Properties predicted by machine learning for materials that may not exist (not calculations):

compound  symmetry  case  theory  remark  result
β-tungsten  -  Ni at infinite dilution  ML-r2SCAN  -  heat of solution with respect to the pure elemental solute 0.68 eV
a-Al0.6Si0.4O1.7 gate dielectric on single-layer molybdenum diselenide  -  -  ML-r²SCAN with hybrid band edges  a learned potential made the glass; this method failed a lab check  electron injection barrier 1.97 eV
amorphous As55Mg45 oxynitride with 29% N  -  -  ML-r2SCAN  a learned potential made the glass  formation energy -1.85 eV atom⁻¹
tetragonal calcium nickel copper arsenide CaNiCuAs2  No. 119  -  ML-r2SCAN  -  formation energy from the elements -0.63 eV atom⁻¹